Machine-learning estimates, not calculations

cubic Ir(111) on a tetragonal Pt$_3$Ge(211) substrate by surrogate r2SCAN+rVV10 => W$_{sep}$ 3.89 J/m^2
cubic BaSnO$_3$(100) on a monoclinic Ba$_2$ZnO$_3$(001) substrate by surrogate r2SCAN+rVV10 => W$_{sep}$ 1.9 J/m^2
tetragonal Sn(101) on a bcc K(110) substrate by surrogate r2SCAN+rVV10 => W$_{sep}$ 1.02 J/m^2
tetragonal Ti$_2$N(110) on a cubic NaBr(110) substrate by surrogate r2SCAN+rVV10 (remark: this method failed a lab check: work of separation) => W$_{sep}$ 0.72 J/m^2
Ce(001) on Ti-ended Ti2SnC(0001) (211 MAX structure) by surrogate r2SCAN+rVV10 (remark: this method has passed no lab check, and failed one on pairs that react) => W$_{sep}$ 2.84 J/m^2
C49 ZrSi$_2$(010) on a hexagonal NiSb(10$\bar{1}$0) substrate by surrogate r2SCAN+rVV10 => W$_{sep}$ 2.13 J/m^2
hexagonal Ru(10$\bar{1}$1) on a B2 ErMg(100) substrate by surrogate r2SCAN+rVV10 => W$_{sep}$ 3.93 J/m^2
tetragonal Zr$_3$Te(110) on a cubic ScPd$_3$(100) substrate by surrogate r2SCAN+rVV10 => W$_{sep}$ 4.34 J/m^2
orthorhombic Ni$_2$Ge(001) on an orthorhombic YAlO$_3$(001) substrate by surrogate r2SCAN+rVV10 (remark: this method failed a lab check: work of separation) => W$_{sep}$ 1.64 J/m^2
hexagonal Ru(10$\bar{1}$0) on a rhombohedral RbLuO$_2$(0001) substrate by surrogate r2SCAN+rVV10 (remark: this method failed a lab check: work of separation) => W$_{sep}$ 0.65 J/m^2
P4/mbm YB4(001) on P63/mmc Zr(10-10) by surrogate r2SCAN+rVV10 => W$_{sep}$ 5.67 J/m^2
P63/mmc Ho(10-10) on Pm-3n Nb3Sn(100) by surrogate r2SCAN+rVV10 => W$_{sep}$ 3.18 J/m^2